{"compound": "BiTlRbF₆", "space_group": "No. 14", "method": "ML-DFT (r2SCAN)", "hole effective mass [mₑ]": 4.8}